| Formula | Symmetry | Case | Method | Ionization energy [eV] |
|---|---|---|---|---|
| Ba3AgTeO6F | #11 | (001) face | ML-r2SCAN meta-GGA | 3.2 |
| CsLi2As | #141 | (100) face | ML-r2SCAN meta-GGA | 2.3 |
| Be4O3Se | #115 | (114) face | ML-r2SCAN meta-GGA | 5.9 |
| B3C10N3 | Cm | (20-1) surface | ML-r2SCAN+rVV10 | 5.1 |
| RbCoS2 | #15 | (010) face | ML-r2SCAN meta-GGA | 3.9 |
| KInO2 | Pna21 | (010) surface | ML-r2SCAN meta-GGA | 4.4 |
| RhSn2Ge2TaO12 | #1 | (01-1) face | ML-r2SCAN meta-GGA | 6.6 |
| Rb2Te3 | #71 | (105) face | ML-r2SCAN+rVV10 | 4.0 |